Estimates from a network trained on simulations (not calculations).

## Al3Rh2Fe [P4/mmm, tetragonal], (111) surface plane
ML-r2SCAN meta-GGA results
surface formation energy: 2.3 J/m²